Estimated by a model fitted to DFT

Ia-3 La2O3(110) on F-43m ZnSe(110) was studied in surrogate r2SCAN+rVV10, where its work per unit area to separate the interface into two free surfaces equals 1.19 J/m2. P21/c MoO2(10-1) on R-3m Ti5Al2C3(0001) was studied in surrogate r2SCAN+rVV10, where its work per unit area to separate the interface into two free surfaces equals 4.2 J/m2. Within surrogate r2SCAN+rVV10, the IrO₂(101) (P4₂/mnm)/TbTe(100) (Fm-3m) interface is found to have a work per unit area to separate the interface into two free surfaces of 2.54 J/m2. the W(100) (Im-3m)/AlP(110) (F-43m) interface was studied in surrogate r2SCAN+rVV10 (remark: this method failed a lab check: work of separation), where its work per unit area to separate the interface into two free surfaces equals 3.53 J/m2. Within surrogate r2SCAN+rVV10, Fm-3m SrF2(110) on I-42d CaGeN2(110) is found to have a work per unit area to separate the interface into two free surfaces of 0.71 J/m2. Within surrogate r2SCAN+rVV10, Pm-3n Cr3Si(110) on I41/amd YPO4(100) (remark: this method failed a lab check: work of separation) is found to have a work per unit area to separate the interface into two free surfaces of 1.75 J/m2. Within surrogate r2SCAN+rVV10, the Ag(100) (Fm-3m)/CsPbCl₃(110) (Pm-3m) interface (remark: this method failed a lab check: work of separation) is found to have a work per unit area to separate the interface into two free surfaces of 0.43 J/m2. I4/mcm CuAl2(101) on Cmc21 MoP2(010) was studied in surrogate r2SCAN+rVV10, where its work per unit area to separate the interface into two free surfaces equals 1.76 J/m2.